Rough figures, taken from calculations and perturbed at random.

The migration barrier (within the (0 0 1) plane) that approximate HSE assigns to Sb(i) diffusion in lithium metatantalate (R3c, #161, rhombohedral, q = +5) is about 4.0 eV.
In the case of Mg(i) diffusion in carborundum (F-43m, #216, 3C, q = +2), the migration barrier (in all three dimensions) from approximate HSE is about 2.1 eV.
Based on approximate r²SCAN, the migration barrier (within the (0 0 1) plane) for Fe(i) diffusion in gallium(III) nitride (q = +2, unpaired electrons: 4) is estimated at 0.90 eV.
The approximate r²SCAN number for the migration barrier (in all three dimensions) of Hf migration by the interstitial mechanism in GaP (F-43m, zinc-blende, charge 0, unpaired electrons: 2) is about 1.45 eV.
